non-crystalline ZrO2-TiO2-SiO2-Nb2O5 (molar ratio 56.7:25.8:14.4:3.1); ML-r²SCAN+rVV10 (remark: a learned potential made the glass); mass density ρ_m 4.64 g/cm^3
amorphous Fe82B14Zr4; ML-r²SCAN (remark: a learned potential made the glass); mass density ρ_m 7.41 g/cm^3
non-crystalline HfO2-Y2O3-SiO2 (molar ratio 84.3:8.1:7.6); ML-r²SCAN+rVV10 (remark: a learned potential made the glass); mass density ρ_m 8.40 g/cm^3
a-Fe79B12Si5C4; ML-r²SCAN (remark: a learned potential made the glass); mass density ρ_m 7.24 g/cm^3
amorphous Si60B24Al16 oxide; ML-r²SCAN+rVV10 (remark: a learned potential made the glass); mass density ρ_m 2.18 g/cm^3
non-crystalline SnO2-SiO2-Ga2O3 (molar ratio 67:26.6:6.4); ML-r²SCAN+rVV10 (remark: a learned potential made the glass); mass density ρ_m 5.31 g/cm^3
a-Fe59B21Co14Al6; ML-r²SCAN (remark: a learned potential made the glass); mass density ρ_m 7.16 g/cm^3
amorphous Sb86B14 oxide; ML-r²SCAN+rVV10 (remark: a learned potential made the glass); mass density ρ_m 5.37 g/cm^3
non-crystalline Si0.72Zr0.28O1.63N0.24; ML-r²SCAN+rVV10 (remark: a learned potential made the glass); mass density ρ_m 3.17 g/cm^3
non-crystalline Lu49Te24As17S10; ML-r²SCAN+rVV10 (remark: a learned potential made the glass); mass density ρ_m 8.65 g/cm^3
non-crystalline Al2O3-SnO2-In2O3 (molar ratio 27.1:49.6:23.3); ML-r²SCAN+rVV10 (remark: a learned potential made the glass); mass density ρ_m 5.68 g/cm^3
non-crystalline Te46Si30Ge24; ML-r²SCAN+rVV10 (remark: a learned potential made the glass); mass density ρ_m 4.61 g/cm^3
amorphous Hf44Sc40P16 oxide; ML-r²SCAN+rVV10 (remark: a learned potential made the glass); mass density ρ_m 6.15 g/cm^3
non-crystalline Y0.95Si0.05O1.27N0.17; ML-r²SCAN+rVV10 (remark: a learned potential made the glass); mass density ρ_m 4.99 g/cm^3
amorphous Ge50Se34Te16; ML-r²SCAN+rVV10 (remark: a learned potential made the glass); mass density ρ_m 5.03 g/cm^3
non-crystalline ZrO2-Y2O3-Bi2O3-SiO2 (molar ratio 82.7:6.7:5:5.6); ML-r²SCAN+rVV10 (remark: a learned potential made the glass); mass density ρ_m 5.68 g/cm^3
non-crystalline Te72Sb23Se5; ML-r²SCAN+rVV10 (remark: a learned potential made the glass); mass density ρ_m 5.83 g/cm^3
non-crystalline In2O3-ZnO-ZrO2 (molar ratio 56.2:37.5:6.2); ML-r²SCAN+rVV10 (remark: a learned potential made the glass); mass density ρ_m 6.60 g/cm^3
amorphous Si60Sr40 oxynitride with 37% N; ML-r²SCAN+rVV10 (remark: a learned potential made the glass); mass density ρ_m 3.57 g/cm^3
non-crystalline La0.52Zr0.48O1.06N0.45; ML-r²SCAN+rVV10 (remark: a learned potential made the glass); mass density ρ_m 5.86 g/cm^3
amorphous Y50Zn38In12 oxide; ML-r²SCAN+rVV10 (remark: a learned potential made the glass); mass density ρ_m 5.51 g/cm^3
amorphous Al40Ta60; ML-r²SCAN+rVV10 (remark: a learned potential made the glass); mass density ρ_m 11.60 g/cm^3
amorphous Al95Ta5 oxynitride with 93% N; ML-r²SCAN+rVV10 (remark: a learned potential made the glass); mass density ρ_m 3.59 g/cm^3
a-Ni66Nb18B10Ta6; ML-r²SCAN (remark: a learned potential made the glass); mass density ρ_m 9.49 g/cm^3